formula, space group, functional, polaron effective mass m*p (electron) [mₑ]
Rb2Te2, Pbam, ML-r²SCAN, 1.78
Li3Cd8VS12, P-4, ML-r2SCAN+rVV10 and r2SCAN, 1.70
In2BAs3O12, P6_3/m, ML-r²SCAN, 0.64
AlTe, C2/m, ML-r2SCAN+rVV10 and r2SCAN, 0.41
CsZn(CO3)F, P-62m, ML-r²SCAN, 1.07
Nd2BeO4, C2/m, ML-r²SCAN, 1.87
BiClO2, P21/m, ML-r²SCAN, 0.88
AgIn3P2Te2, P-4m2, ML-r2SCAN+rVV10 and r2SCAN, 0.055
Na2BeBr2Cl2, Pnma, ML-r2SCAN+rVV10 and r2SCAN, 0.65
AsOBr, P2_1, ML-r2SCAN+rVV10 and r2SCAN, 1.67
MgBeTe2, I-42d, ML-r²SCAN, 0.395
Sr7Nb2Zn2O14, P1, ML-r²SCAN, 3.67
HgBeTe2, I-42d, ML-r²SCAN, 0.214
SrCuSF, P4/nmm, ML-r²SCAN, 0.46
BaGd2Si2S8, Cc, ML-r²SCAN, 9.5
Cs2CuF4, I4/mmm, ML-r²SCAN, 5.9
AsSF, P21, ML-r2SCAN+rVV10 and r2SCAN, 1.25
Sr4Zn4S3O5, P1, ML-r²SCAN, 0.402
RbZnBe3F9, P-6c2, ML-r²SCAN, 1.95
SrZnGa2S5, P2_1, ML-r²SCAN, 0.42
RhSnF7, C222_1, ML-r²SCAN, 5.9
KNiPaS3, Cccm, ML-r²SCAN, 6.1
Fr8LiCaCd2As5, P-1, ML-r²SCAN, 0.230
AlInHg3P4, C2/c, ML-r²SCAN, 0.100